ML-r2SCAN+rVV10 gives P6₂22 CrSi₂ (10-10) covered by P6₃/mcm Ta₅N₆ (0001) (remark: this method failed a lab check) an interface separation energy of 3.3 J/m^2. ML-GW (G₀W₀@r2SCAN) gives RhLuO₃ (rhodium lutetium oxide) in Pnma a predicted Eg of 2.1 eV.